Predictions of a model fitted to DFT (not simulated directly):

Cs2PdS (space group Cmcm), neutral S vacancy, S-rich by ML-r2SCAN+rVV10 => formation energy 4.16 eV
La2Ir3Ge5 (space group #72), neutral vacancy on the La sublattice (VLa), La-rich by ML-r2SCAN meta-GGA => formation energy 4.66 eV
WNi2 (space group Immm), neutral W vacancy, W-rich by ML-r2SCAN meta-GGA => formation energy 2.85 eV
SrCaTi5Ag2 (space group #129), neutral vacancy on the Ti sublattice (VTi), Ti-rich by ML-r2SCAN meta-GGA => formation energy 1.57 eV
ScZrSb (space group I4/mmm), neutral Sb vacancy, Sb-rich by ML-r2SCAN+rVV10 => formation energy 4.60 eV
CeTh3O8 (space group #47), neutral vacancy on the O sublattice (VO), O-rich by ML-r2SCAN meta-GGA => formation energy 4.53 eV
Li4FeW3O12 (space group #1), neutral vacancy on the O sublattice (VO), O-rich by ML-r2SCAN+U => formation energy 5.16 eV
CaYAgS3 (space group #63), neutral vacancy on the Y sublattice (VY), Y-rich by ML-r2SCAN+rVV10 => formation energy 8.56 eV
MnPtAs (space group #189), neutral vacancy on the Mn sublattice (VMn), Mn-rich by ML-r2SCAN meta-GGA => formation energy 0.47 eV
Pb5Zr3O12 (space group #189), neutral vacancy on the Zr sublattice (VZr), Zr-rich by ML-r2SCAN meta-GGA => formation energy 12.70 eV
PdPt2Ga6 (space group P-3m1), neutral Pt vacancy, Pt-rich by ML-r2SCAN meta-GGA => formation energy 2.27 eV
Cu2MgPoS4 (space group #31), neutral vacancy on the Cu sublattice (VCu), Cu-rich by ML-r2SCAN meta-GGA => formation energy 0.64 eV
KAlO2 (space group Fd-3m), neutral O vacancy, O-rich by ML-HSE06 hybrid DFT => formation energy 6.35 eV
Ti2N (space group R3m), neutral N vacancy, N-rich by ML-r2SCAN meta-GGA => formation energy 4.20 eV
Zr7Al3N2 (space group Cmmm), neutral Al vacancy, Al-rich by ML-GGA-PBEsol => formation energy 3.05 eV
PdSn (space group #194), neutral vacancy on the Pd sublattice (VPd), Pd-rich by ML-r2SCAN meta-GGA => formation energy 1.46 eV